Calculated results with some random noise added

| formula | space group | case | method | remark | result |
|---|---|---|---|---|---|
| α-Al2O3 | - | single N atom replacing O and the C_Al substitutional defect on neighbouring sites | approximate HSE06 | C_Al–N_O(-4) has rearranged away from the named sites; C_Al–N_O(-4) may not be converged; the host may rearrange around C_Al–N_O(-4); the host may rearrange around C_Al(-3) | binding energy (positive if they attract) (C_Al(-3) + N_O(-1) → C_Al–N_O(-4)) 0.15 eV |
| silicon | - | Ge on Si's site next to interstitial Cl | approximate HSE06 | - | binding energy (positive if they attract) (between neutral defects) -0.19 eV |
| HfZrO4 | Pc | Sr on Hf's site next to interstitial H, an ordered alloy | approximate HSE06 | the host may rearrange around Sr_Hf–H_i(+2); the host may rearrange around Sr_Hf(+2) | Fermi-level-dependent binding energy at the host's own trapped hole's level -0.05 eV |
| beta-Ga2O3 | - | Ti_Ga substitution beside C at an O site | approximate HSE06 | - | energy released by the reaction C_O(0) + Ti_Ga(+1) → C_O–Ti_Ga(+1) -0.16 eV |
| monoclinic ZrO2 | - | single H interstitial immediately neighbouring Y occupying one Zr site | approximate HSE06 | - | charge-neutral pair binding energy 5.12 eV |
| beta-Si3N4 | - | C substituting for Si next to an O_i interstitial | approximate HSE06 | C_Si–O_i(-4) can rearrange into a lower defect; some electrons of C_Si–O_i(-4) may be the host's own; C_Si–O_i(-4) may not be converged; C_Si–O_i can rearrange into a lower defect; the host may rearrange around O_i(-2) | reaction energy gain for C_Si(-2) + O_i(-2) → C_Si–O_i(-4) -1 eV |
| InGaZnO4 | P2/m | complex of the In monovacancy and one Li atom in place of a host Zn atom at nearest-neighbour separation, an ordered alloy | approximate HSE06 | Li_Zn–v_In(0) can rearrange into a lower defect; the host may rearrange around Li_Zn–v_In(0); Li_Zn–v_In can rearrange into a lower defect; the host may rearrange around v_In(0) | pair binding energy at total charge 0 1.07 eV |
| bixbyite In2O3 | - | zirconium in place of one indium atom beside a Si_In substitution | approximate HSE06 | - | binding energy with the Fermi level at the host's own trapped hole's level -0.05 eV |
| C | Fd-3m | complex of a N atom occupying a C site and an extra, interstitial H atom | approximate HSE06 | - | association energy for N_C(+1) + H_i(0) → N_C–H_i(+1) 1.33 eV |
| hexagonal GaN | - | complex of Ca in place of one Ga atom and P replacing a N atom | approximate HSE06 | Ca_Ga–P_N can rearrange into a lower defect | binding energy, neutral complex from neutral partners -0.28 eV |
| 4H-SiC | - | C interstitial paired with S substituting for C at nearest-neighbour distance | approximate HSE06 | S_C–C_i(+2) is lower with its parts further apart | binding energy (attraction positive) for S_C(+2) + C_i(0) → S_C–C_i(+2) -0.67 eV |
| 2H-WS2 | P63/mmc | C on the S sublattice paired with substitutional C on the S site at nearest-neighbour distance | approximate HSE06 | - | binding energy (positive if they attract) (C_S(0) + C_S(0) → C_S–C_S(0)) 1.14 eV |